Estimated by a model fitted to DFT

When Nb on the B site neighboring Ba on the B site in cubic boron arsenide is calculated with ML-predicted HSE06 hybrid DFT, the pairing energy for neutral pair from neutral constituents (positive = bound) is 0.78 eV.
When Ni at an interstitial site neighboring P on the Zn site in zinc telluride is calculated with ML-estimated HSE06 hybrid DFT, the pairing energy for n-type limit, E$_{F}$ = E$_{c}$ (positive = bound) is 0.55 eV.
When N at an interstitial site neighboring Cu at an interstitial site in gallium arsenide is calculated with ML-estimated HSE06 hybrid DFT, the pairing energy for p-type limit, E$_{F}$ = E$_{v}$ (positive = bound) is 0.23 eV.
When Lu on Zr's site next to Sc on Hf's site in HfZrO4 (Pc) (an ordered alloy) is calculated with ML-predicted HSE06 hybrid DFT, the pairing energy for $\mathrm{Lu_{Zr}}$[0] + $\mathrm{Sc_{Hf}}$[+1] -> ($\mathrm{Lu_{Zr}}$–$\mathrm{Sc_{Hf}}$)[+1] (positive = bound) is 0.89 eV.
We ran ML-predicted HSE06 hybrid DFT on In on the Si site neighboring B on the Hf site in zircon-type hafnium silicate and found that its pairing energy for $\mathrm{B_{Hf}}$[0] + $\mathrm{In_{Si}}$[−1] -> ($\mathrm{B_{Hf}}$–$\mathrm{In_{Si}}$)[−1] (positive = bound) is 1.32 eV.
We ran ML-predicted HSE06 hybrid DFT on a missing N atom neighboring S on the N site in gallium nitride and found that its pairing energy for $\mathrm{S_{N}}$[+1] + $\mathrm{v_{N}}$[−1] -> ($\mathrm{S_{N}}$–$\mathrm{v_{N}}$)[0] (positive = bound) is 1.03 eV.
When B on Si's site next to interstitial F in 4H-SiC (P63mc) is calculated with ML-predicted HSE06 hybrid DFT, the pairing energy for p-type limit, E$_{F}$ = E$_{v}$ (positive = bound) is 1.63 eV.
When As on P's site next to Zn on Ga's site in zinc-blende GaP (F-43m) is calculated with surrogate HSE06 hybrid DFT, the pairing energy for n-type limit, E$_{F}$ = E$_{c}$ (positive = bound) is 0.02 eV.